Compound & Space group & Method & Result \\
\hline
single-layer PtS₂ contacted by TiTe₂ & - & ML-r2SCAN+rVV10 & work of separation without relaxation 0.27 J/m² \\
Mn₂Ti₂C₃ & C2/m & ML-r²SCAN & incompressibility 175 GPa \\
V₂MgSe₄ & Pnnm & ML-r²SCAN & estimated Eg 0.32 eV \\
Hf15SnO32 & I-42m & ML-r²SCAN & electronic contribution to the dielectric constant 4.65 \\
SnPdIrSc(100) surface & F4̄3m & ML-r²SCAN & specific surface energy 1.58 J/m² \\
W₅Y₃₆SeO₇₂ & P1̄ & ML-r²SCAN & electron effective mass 6.6 m_e \\
SnNi₃O₅ & C2 & ML-r2SCAN+U and HSE06 & electronic contribution to the dielectric constant 4.36 \\
HgCdS2 & I-42d & ML-r2SCAN+rVV10 & ΔEf -0.50 eV/atom \\